Estimates, from a fitted model

Columns: ML-estimated band-gap energy [eV]; ML-estimated formation energy [eV/atom]; ML-estimated melting temperature [K]; ML-estimated bulk modulus [GPa]; ML-estimated shear modulus [GPa]
GdFe0.95V0.05AsO [P4/nmm] 0.33, -1.9, 1800, 100, 48.6
ZnHg2.76Cd0.24S2Cl4 2.60, -0.8, 710, 28, 10.6
KBi7Se11 (potassium bismuth selenide) 0.54, -0.40, 1000, 39, 17.1
Al0.74Ga0.26As0.56Sb0.44 1.49, -0.40, 1300, 66, 37.2
Cs2GaF5 (cesium gallium fluoride) 8.26, -3.1, 940, 23, 11.0
CuCdP2S7 2.25, -0.40, 870, 30, 15.1
SrZn2Bi0.08Sb1.92 (strontium zinc bismuth antimonide) 0.16, -0.55, 1200, 48, 17.9
Hf1.6Ti0.4O4 (hafnium titanium oxide) 3.79, -3.7, 2300, 180, 95